{"formula": "β-Al0.75In0.25GaO3/β-AlGaO3 on β-Al0.25Ga1.75O3(−201)", "xc": "an ML model of a dielectric-dependent hybrid with spin–orbit coupling", "remark": "this method failed a lab check", "hole barrier from the first layer into the second [eV]": 0.3}
{"formula": "potassium niobate/strontium zirconate heterojunction on a (001) SrSnO3 substrate", "xc": "an ML model of a dielectric-dependent hybrid with spin–orbit coupling", "remark": "this method failed a lab check", "hole barrier from the first layer into the second [eV]": 0.6}
{"formula": "KNb0.75Sb0.25O3/BiLuO3 on LaYO3(001)", "xc": "an ML model of a dielectric-dependent hybrid with spin–orbit coupling", "remark": "this method failed a lab check", "hole barrier from the first layer into the second [eV]": -0.6}
{"formula": "lead hafnate/LaAl0.75Y0.25O3 heterojunction on a (001) PrScO3 substrate", "xc": "an ML model of a dielectric-dependent hybrid with spin–orbit coupling", "remark": "this method failed a lab check", "hole barrier from the first layer into the second [eV]": 0.8}
{"formula": "La0.5Y0.5Ga0.5Lu0.5O3/silver antimonate heterojunction on a (001) SrTiO3 substrate", "xc": "an ML model of a dielectric-dependent hybrid with spin–orbit coupling", "remark": "this method failed a lab check", "hole barrier from the first layer into the second [eV]": -0.5}
{"formula": "Sr0.5Pb0.5Zr0.75Ti0.25O3/lead zirconate heterojunction on a (001) NdScO3 substrate", "xc": "an ML model of a dielectric-dependent hybrid with spin–orbit coupling", "remark": "this method failed a lab check", "hole barrier from the first layer into the second [eV]": 0.1}
{"formula": "SrSn0.25Ti0.75O3/calcium zirconate heterojunction on a (001) AgNbO3 substrate", "xc": "an ML model of a dielectric-dependent hybrid with spin–orbit coupling", "remark": "this method failed a lab check", "hole barrier from the first layer into the second [eV]": 0.4}
{"formula": "Sr0.5Pb0.5Zr0.75Ti0.25O3/BaZr0.75Sn0.25O3 heterojunction on a (001) SrSnO3 substrate", "xc": "an ML model of a dielectric-dependent hybrid with spin–orbit coupling", "remark": "this method failed a lab check", "hole barrier from the first layer into the second [eV]": 1.4}
{"formula": "Ba0.5Sr0.5Sn0.25Ti0.75O3/calcium zirconate heterojunction on a (001) BaTiO3 substrate", "xc": "an ML model of a dielectric-dependent hybrid with spin–orbit coupling", "remark": "this method failed a lab check", "hole barrier from the first layer into the second [eV]": 0.5}
{"formula": "β-In0.25Ga1.75O3/β-Al1.25In0.25Ga0.5O3 heterojunction on a (010) β-Al0.25Ga1.75O3 substrate", "xc": "an ML model of a dielectric-dependent hybrid with spin–orbit coupling", "remark": "this method failed a lab check", "hole barrier from the first layer into the second [eV]": 0.1}
{"formula": "β-Al0.5In0.5GaO3/β-Ga2O3 on β-In0.25Ga1.75O3(−201)", "xc": "an ML model of a dielectric-dependent hybrid with spin–orbit coupling", "remark": "this method failed a lab check", "hole barrier from the first layer into the second [eV]": 0.3}
{"formula": "β-Al0.75In0.25GaO3/β-Al1.5Ga0.5O3 heterojunction on a (001) β-Ga2O3 substrate", "xc": "an ML model of a dielectric-dependent hybrid with spin–orbit coupling", "remark": "this method failed a lab check", "hole barrier from the first layer into the second [eV]": 0.3}